Predictions of a model fitted to DFT for real and hypothetical materials

Hf₂PtSb [P2₁/m] by ML-r²SCAN => average interband dielectric loss factor ε″ over the 800–2500 nm band 27
Sr2Sc5Zn12 [R-3m] by ML-r²SCAN => unscreened Drude ħω_p 2.9 eV